Estimates for ideal, clean interfaces

Compound  Functional  Remark  Result
PdCu3(111) on top of Cs(110)  estimated r2SCAN+rVV10  -  work of interfacial separation 1.12 J/m2
Nb3Se4(11-20) on top of Mo3Ga(111)  estimated r2SCAN+rVV10  -  work of interfacial separation 2.26 J/m2
NbPd3(112) on top of Zr2Ni(101)  estimated r2SCAN+rVV10  -  work of interfacial separation 3.89 J/m2
P42/mnm CrO2(110) on P42/mnm TiO2(100)  estimated r2SCAN+rVV10  this method failed a lab check: work of separation  work of interfacial separation 0.66 J/m2
Au(100) on top of MoSe2(0001)  estimated r2SCAN+rVV10  this method failed a lab check: work of separation  work of interfacial separation 0.86 J/m2
Cu3Au(111)/KCl(001)  estimated r2SCAN+rVV10  this method failed a lab check: a work of adhesion's change between two substrates  work of separation (WoS) 0.39 J/m2
Ca(001) on SiC(10−10) (4H structure)  estimated r2SCAN+rVV10  this method failed its lab check  work of separation (WoS) 2.67 J/m2
ZrMo2(100) on top of LaNi2(110)  estimated r2SCAN+rVV10  -  work of interfacial separation 3.49 J/m2
ScPt3(100) on top of Cu3VS4(110)  estimated r2SCAN+rVV10  this method failed a lab check: work of separation  work of interfacial separation 1.75 J/m2
YCu5(11-21) on top of Ru(0001)  estimated r2SCAN+rVV10  -  work of interfacial separation 3.87 J/m2
CuInSe2(101) on top of BiSe2(100)  estimated r2SCAN+rVV10  -  work of interfacial separation 0.61 J/m2
fcc Co(111) on top of CoGa3(100)  estimated r2SCAN+rVV10  -  work of interfacial separation 3.14 J/m2